These calculated values have been blurred a little, so none is exact

Compound  Space group  System  Method  Result
monoclinic HfO2  -  F on O's site  approximate HSE06  ε(0/-1) above the valence band maximum 5.93 eV
4H-SiC  -  C_i interstitial  approximate HSE06  +2/+1 thermodynamic level (from VBM) 0.91 eV
wurtzite GaN  P63mc  Al replacing a Ga atom next to Cd in place of one Ga atom  approximate HSE06  binding energy of the pair in charge state 0 -0.12 eV
θ-Al2O3  -  Al monovacancy adjacent to a single O vacancy  approximate HSE06  ε(-2/-3) − E_V 5.6 eV